Machine-learning estimates, not calculations

fluorite-type CoSi₂ (space group Fm3̄m, #225), Co-vacancy-assisted migration of Co-site Ni | ML-estimated r2SCAN | migration barrier 2.56 eV
m-HfO₂, Se–In complex (Se_O–In_Hf) | surrogate HSE06 (remark: shallow levels aren't counted) | transition level below conduction band (+7/+5) 5.29 eV